Th2S5 (Pbcn) was studied in ML-r2SCAN+D4, where its estimated band gap equals 1.5 eV.
Within ML-DFT (r2SCAN), intermetallic Ca5Zn3Ga5Pt2 (R-3m, #166) is found to have an estimated band gap of 0.0 eV.